glassy scandium niobium aluminum oxide (Sc0.57Nb0.34Al0.09O1.84) by ML-r2SCAN with HSE06's shift (remark: a learned potential made the glass; this method failed a lab check) => estimated optical band gap Eg from the Tauc plot 4.5 eV
glassy Ca-Ge-As (36 at.% Ge and 7 at.% As, balance Ca) by ML-r2SCAN with HSE06's shift (remark: a learned potential made the glass; this method failed a lab check) => estimated optical band gap Eg from the Tauc plot 1.9 eV
glassy Ge-S-As-Se (32 at.% S, 19 at.% As and 11 at.% Se, balance Ge) by ML-r2SCAN with HSE06's shift (remark: a learned potential made the glass; this method failed a lab check) => estimated optical band gap Eg from the Tauc plot 1.1 eV
glassy tantalum titanium germanium oxide (Ta0.49Ti0.32Ge0.19O2.245) by ML-r2SCAN with HSE06's shift (remark: a learned potential made the glass; this method failed a lab check) => estimated optical band gap Eg from the Tauc plot 4.4 eV
amorphous Si69Ta31 oxide by ML-r2SCAN with HSE06's shift (remark: a learned potential made the glass; this method failed a lab check) => estimated optical band gap Eg from the Tauc plot 5.3 eV
glassy Ti-Nb-Hf-O (cation ratio Ti:Nb:Hf = 84:12:4) by ML-r2SCAN with HSE06's shift (remark: a learned potential made the glass; this method failed a lab check) => estimated optical band gap Eg from the Tauc plot 4.0 eV
glassy W-Si-O (cation ratio W:Si = 81:19) by ML-r2SCAN with HSE06's shift (remark: a learned potential made the glass; this method failed a lab check) => estimated optical band gap Eg from the Tauc plot 4.0 eV
glassy S-Ge-As (30 at.% Ge and 22 at.% As, balance S) by ML-r2SCAN with HSE06's shift (remark: a learned potential made the glass; this method failed a lab check) => estimated optical band gap Eg from the Tauc plot 1.5 eV
glassy germanium gallium indium oxide (Ge0.47Ga0.37In0.16O1.735) by ML-r2SCAN with HSE06's shift (remark: a learned potential made the glass; this method failed a lab check) => estimated optical band gap Eg from the Tauc plot 3.4 eV
amorphous Zr72Mo28 oxide by ML-r2SCAN with HSE06's shift (remark: a learned potential made the glass; this method failed a lab check) => estimated optical band gap Eg from the Tauc plot 4.0 eV
glassy lanthanum silicon zirconium oxide (La0.44Si0.34Zr0.22O1.78) by ML-r2SCAN with HSE06's shift (remark: a learned potential made the glass; this method failed a lab check) => estimated optical band gap Eg from the Tauc plot 5.7 eV
glassy niobium titanium tantalum oxide (Nb0.35Ti0.33Ta0.32O2.335) by ML-r2SCAN with HSE06's shift (remark: a learned potential made the glass; this method failed a lab check) => estimated optical band gap Eg from the Tauc plot 4.2 eV
glassy Ge-S-Ga (20 at.% S and 14 at.% Ga, balance Ge) by ML-r2SCAN with HSE06's shift (remark: a learned potential made the glass; this method failed a lab check) => estimated optical band gap Eg from the Tauc plot 0.6 eV
glassy Se-S-Te-Sb (32 at.% S, 15 at.% Te and 13 at.% Sb, balance Se) by ML-r2SCAN with HSE06's shift (remark: a learned potential made the glass; this method failed a lab check) => estimated optical band gap Eg from the Tauc plot 1.1 eV
glassy Si26.4La9.3O59.1N5.1 by ML-r2SCAN with HSE06's shift (remark: a learned potential made the glass; this method failed a lab check) => estimated optical band gap Eg from the Tauc plot 5.9 eV
glassy (Zr0.52Ti0.48)O2 by ML-r2SCAN with HSE06's shift (remark: a learned potential made the glass; this method failed a lab check) => estimated optical band gap Eg from the Tauc plot 4.2 eV
amorphous Ge61Co39 oxynitride with 29% N by ML-r2SCAN with HSE06's shift (remark: a learned potential made the glass; this method failed a lab check) => estimated optical band gap Eg from the Tauc plot 3.4 eV
glassy zirconium lanthanum yttrium hafnium oxide (Zr0.36La0.25Y0.2Hf0.19O1.775) by ML-r2SCAN with HSE06's shift (remark: a learned potential made the glass; this method failed a lab check) => estimated optical band gap Eg from the Tauc plot 5.3 eV
glassy silicon zinc gallium tungsten oxide (Si0.31Zn0.28Ga0.25W0.16O1.755) by ML-r2SCAN with HSE06's shift (remark: a learned potential made the glass; this method failed a lab check) => estimated optical band gap Eg from the Tauc plot 4.4 eV
glassy Y15Al15.4Si9.1O53.8N6.7 by ML-r2SCAN with HSE06's shift (remark: a learned potential made the glass; this method failed a lab check) => estimated optical band gap Eg from the Tauc plot 5.1 eV
glassy Ta-Bi-O (cation ratio Ta:Bi = 96:4) by ML-r2SCAN with HSE06's shift (remark: a learned potential made the glass; this method failed a lab check) => estimated optical band gap Eg from the Tauc plot 4.6 eV
glassy Si29.9Ca10.5O38.1N21.5 by ML-r2SCAN with HSE06's shift (remark: a learned potential made the glass; this method failed a lab check) => estimated optical band gap Eg from the Tauc plot 5.4 eV
amorphous Si95Y5 oxynitride with 68% N by ML-r2SCAN with HSE06's shift (remark: a learned potential made the glass; this method failed a lab check) => estimated optical band gap Eg from the Tauc plot 4.7 eV
glassy Se-Zn-In (31 at.% Zn and 16 at.% In, balance Se) by ML-r2SCAN with HSE06's shift (remark: a learned potential made the glass; this method failed a lab check) => estimated optical band gap Eg from the Tauc plot 1.5 eV
amorphous Si57Mo29Zr14 oxide by ML-r2SCAN with HSE06's shift (remark: a learned potential made the glass; this method failed a lab check) => estimated optical band gap Eg from the Tauc plot 4.3 eV
amorphous Ga0.55Si0.27W0.18O1.91 by ML-r2SCAN with HSE06's shift (remark: a learned potential made the glass; this method failed a lab check) => estimated optical band gap Eg from the Tauc plot 4.5 eV
amorphous Si50Al43Cu7 oxide by ML-r2SCAN with HSE06's shift (remark: a learned potential made the glass; this method failed a lab check) => estimated optical band gap Eg from the Tauc plot 5.2 eV
glassy germanium silicon aluminum oxide (Ge0.49Si0.44Al0.07O1.965) by ML-r2SCAN with HSE06's shift (remark: a learned potential made the glass; this method failed a lab check) => estimated optical band gap Eg from the Tauc plot 5.4 eV
glassy Si-Te-Se (36 at.% Te and 8 at.% Se, balance Si) by ML-r2SCAN with HSE06's shift (remark: a learned potential made the glass; this method failed a lab check) => estimated optical band gap Eg from the Tauc plot 1.2 eV
amorphous Ni79Mg16B5 oxide by ML-r2SCAN with HSE06's shift (remark: a learned potential made the glass; this method failed a lab check) => estimated optical band gap Eg from the Tauc plot 4.0 eV
glassy tantalum gallium hafnium oxide (Ta0.48Ga0.41Hf0.11O2.035) by ML-r2SCAN with HSE06's shift (remark: a learned potential made the glass; this method failed a lab check) => estimated optical band gap Eg from the Tauc plot 4.9 eV
glassy (Al0.56B0.24Y0.2)2O3 by ML-r2SCAN with HSE06's shift (remark: a learned potential made the glass; this method failed a lab check) => estimated optical band gap Eg from the Tauc plot 6.2 eV